{"compound": "(112) AlGaSn2La surface", "space_group": "I-4m2", "method": "ML-DFT (r2SCAN)", "work function φ [eV]": 3.96}
{"compound": "(010) ZnCu surface", "space_group": "C2/m", "method": "ML-RPBE", "work function φ [eV]": 4.53}
{"compound": "(211) Pu3O4 surface", "space_group": "Fd-3m", "method": "ML-DFT (r2SCAN)", "work function φ [eV]": 2.51}
{"compound": "(010) In3KZr2 surface", "space_group": "Cmmm", "method": "ML-DFT (r2SCAN)", "work function φ [eV]": 2.13}